Machine-learning estimates, not calculations

## I41md NbAs(103) on Im-3m Li(110)
surrogate r2SCAN+rVV10 results
work of separation per unit area: 2.05 J m⁻²

## Ta2AlC(0001) with an Y2BiO2(001) overlayer
surrogate r2SCAN+rVV10 results
work of separation per unit area: 3.06 J m⁻²

## YSi(001) with a TiRe(110) overlayer
surrogate r2SCAN+rVV10 results
work of separation per unit area: 3.12 J m⁻²

## Sr(001) on Al-ended Ti2AlN(0001) (211 MAX structure)
surrogate r2SCAN+rVV10 results
remark: this method has passed no lab check, and failed one on pairs that react
interface separation energy: 1.29 J m⁻²

## WC(10-10) with a Co2MnGa(110) overlayer
surrogate r2SCAN+rVV10 results
work of separation per unit area: 4.55 J m⁻²

## LiH(100) with a ScAl3(100) overlayer
surrogate r2SCAN+rVV10 results
remark: this method failed a lab check: work of separation
work of separation per unit area: 0.61 J m⁻²

## Nb3Sn(100) with a HfSi(210) overlayer
surrogate r2SCAN+rVV10 results
work of separation per unit area: 3.73 J m⁻²

## AlNbO4(20-1) with an AgAlTe2(110) overlayer
surrogate r2SCAN+rVV10 results
work of separation per unit area: 0.63 J m⁻²

## SnO2(110) with a Mg2NF(001) overlayer
surrogate r2SCAN+rVV10 results
work of separation per unit area: 1.44 J m⁻²

## Cmcm NiB(010) on Fm-3m Ir2P(110)
surrogate r2SCAN+rVV10 results
work of separation per unit area: 3.36 J m⁻²

## Ru5Si3(100) with a Hf2Si(101) overlayer
surrogate r2SCAN+rVV10 results
work of separation per unit area: 4.98 J m⁻²

## Li2S(110) with an InP(100) overlayer
surrogate r2SCAN+rVV10 results
work of separation per unit area: 0.62 J m⁻²